# Properties predicted by machine learning for known or invented materials (not calculations)

When the O impurity in Cu at T = 650 K is calculated with ML-r²SCAN, the free energy of grain boundary segregation is -0.83 eV.
We ran ML-r2SCAN+rVV10 with HSE06 band edges on a Laᵢ center in Ba₃La₂Sb₄ in R3 (growth conditions most conducive to defect formation) (remark: further charges may be stable) and found that its defect formation enthalpy with the Fermi energy at midgap is 0.82 eV.